Estimated by a model fitted to DFT

We ran ML-HSE06 on the C-W pair (C_O–W_Hf) in ferroelectric orthorhombic hafnium(IV) oxide and found that its binding energy (positive if bound) for (C_O–W_Hf)⁺⁴ formed from C_O⁺² + W_Hf⁺² is 0.97 eV.

When the H-Ni pair (Hᵢ–Niᵢ) in 4H-carborundum (space group P6₃mc) is calculated with surrogate HSE06, the binding energy (positive if bound) for (Hᵢ–Niᵢ)⁺¹ formed from Hᵢ⁺¹ + Niᵢ⁰ is 0.87 eV.